ML-r2SCAN gives Y5Pd4Ge6 (Immm, no. 71) a C11 of 183 GPa.
ML-r2SCAN predicts that YHf3Ga7Ni15Au3 (R32, no. 155) has a C11 of 263 GPa.